Rough figures, taken from calculations and perturbed at random.

Turning to N on Si's site next to Sb on Si's site in diamond cubic Si (Fd-3m), the approximate HSE association energy (positive means attraction) for neutral pair from neutral constituents amounts to 1.5 eV.
For the association energy (positive means attraction) for neutral pair from neutral constituents of Si on B's site next to a vacancy of B in BN (F-43m), approximate HSE yields 4.8 eV.
Approximate HSE | the Al_{Si}–Ti_{Si} center in beta-Si3N4 | association energy (positive means attraction) for neutral pair from neutral constituents | about -0.29 eV
With the approximate HSE functional, the association energy (positive means attraction) for neutral pair from neutral constituents for the F_{O}–V_{Al} center in rhombohedral LaAlO3 (R-3c, No. 167) (remark: the host may rearrange around F_O–v_Al(0)) works out to 5.47 eV.
In the approximate HSE description of the H_{i}–H_{i} center in 2H-MoS2 (P63/mmc, No. 194), the association energy (positive means attraction) for neutral pair from neutral constituents is 2.43 eV.
The approximate HSE data give the association energy (positive means attraction) for neutral pair from neutral constituents for the Sn_{Si}–Si_{i} center in diamond cubic Si as 0.0 eV.
We report the approximate HSE association energy (positive means attraction) for neutral pair from neutral constituents for the S_{Si}–C_{i} center in diamond cubic Si (Fd-3m, No. 227) (remark: S_Si–C_i(0) can rearrange into a lower defect; S_Si–C_i(0) has rearranged away from the named sites; S_Si–C_i can rearrange into a lower defect) as about 2.8 eV.
For the association energy (positive means attraction) for neutral pair from neutral constituents for the Hf_{Ge}–V_{O} center in hexagonal GeO2, the approximate HSE value is -0.28 eV.
Our approximate HSE estimate of the association energy (positive means attraction) for neutral pair from neutral constituents for the Nb_{Ti}–H_{i} center in rutile TiO2 (remark: sensitive to the host's soft mode) is about 0.37 eV.
Question: For the Ca_{Zr}–F_{O} center in monoclinic ZrO2 (P21/c, No. 14) (remark: the host may rearrange around Ca_Zr(0)), what is the association energy (positive means attraction) for neutral pair from neutral constituents in approximate HSE? Answer: 4.49 eV.
The association energy (positive means attraction) for neutral pair from neutral constituents obtained with approximate HSE for the Zn_{Ga}–Ga_{i} center in wurtzite GaN (remark: Zn_Ga–Ga_i(0) has rearranged away from the named sites) is 4.76 eV.
Note that the approximate HSE association energy (positive means attraction) for neutral pair from neutral constituents for the Ti_{Ga}–Zn_{Ga} center in beta-Ga2O3 (C2/m, No. 12) is 3.21 eV.
